Rough figures, taken from calculations and perturbed at random

compound  symmetry  case  functional  remark  result
α-Al2O3  R-3c  O interstitial in the first coordination shell of a single Ge atom replacing Al  approximate HSE06  the host may rearrange around O_i(+2)  binding energy for E_F pinned at the valence band's top -0.46 eV
wurtzite AlN  -  C on N's site next to Si on Al's site  approximate HSE06  -  complex binding energy, C_N(+1) + Si_Al(+1) → C_N–Si_Al(+2) 0 eV
hexagonal GaN  -  one Cd atom in place of a host Ga atom and the S_N substitutional defect side by side  approximate HSE06  -  binding energy for all-neutral constituents 3.56 eV
monoclinic HfO2  -  nearest-neighbor pair of an yttrium atom occupying a hafnium site and titanium substituting for hafnium  approximate HSE06  the host may rearrange around Ti_Hf–Y_Hf(+1); the host may rearrange around Y_Hf(+1)  Fermi-level-dependent binding energy at the host's own trapped hole's level 0.29 eV
4H-SiC  -  Mg on the Si site paired with P replacing a C atom  approximate HSE06  -  binding energy for all-neutral constituents 3.64 eV
diamond  -  S_C-Si_C complex  approximate HSE06  -  energy lowering upon pairing, S_C(+2) + Si_C(0) → S_C–Si_C(+2) -0.49 eV
diamond-cubic Ge  -  substitutional B on the Ge site paired with interstitial O at nearest-neighbour distance  approximate HSE06  -  neutral-state association energy 1.7 eV
monoclinic ZrO2  -  Ga on Zr's site next to Ta on Zr's site  approximate HSE06  some electrons of Ga_Zr–Ta_Zr(-3) may be the host's own  binding energy associated with Ga_Zr(-1) + Ta_Zr(0) + 2 e⁻ → Ga_Zr–Ta_Zr(-3) 0.07 eV
bixbyite In2O3  Ia-3  Mg at a site normally held by In and a vacancy on the In sublattice on neighbouring sites  approximate HSE06  the host may rearrange around Mg_In–v_In(+1); the host may rearrange around v_In(+1)  binding energy for Mg_In(0) + v_In(+1) → Mg_In–v_In(+1) 0.78 eV
wurtzite ZnO  -  Li in place of one Zn atom paired with a vacancy on the Zn site  approximate HSE06  a level of Li_Zn(0) may be missing; Li_Zn probably holds its hole too weakly here  E_B (neutral) 0.67 eV
α-quartz SiO2  P3221  S on O's site next to interstitial O  approximate HSE06  -  neutral complex dissociation energy 2.82 eV
MgO  Fm-3m  complex of N at an O site and a Mg vacancy  approximate HSE06  N_O–v_Mg(+5) may not be converged; N_O–v_Mg can rearrange into a lower defect; N_O(+4) may not be converged  binding energy of the complex formed via N_O(+4) + v_Mg(+1) → N_O–v_Mg(+5) 5.04 eV
beta-Ga2O3  C2/m  Cl on O's site next to S on O's site  approximate HSE06  -  binding energy for E_F pinned at mid-gap -0.33 eV
crystalline InGaZnO4, with Ga and Zn ordered in rows  -  complex of Hf occupying one In site and an empty Ga lattice site at nearest-neighbour separation  approximate HSE06  Hf_In–v_Ga can rearrange into a lower defect; v_Ga can rearrange into a lower defect  fixed-charge binding energy for Hf_In(+1) + v_Ga(-3) → Hf_In–v_Ga(-2) 1.44 eV
β-Si3N4  -  O_i-O_i pair  approximate HSE06  O_i–O_i can rearrange into a lower defect  pair binding energy for a Fermi level at the valence band's top 0.98 eV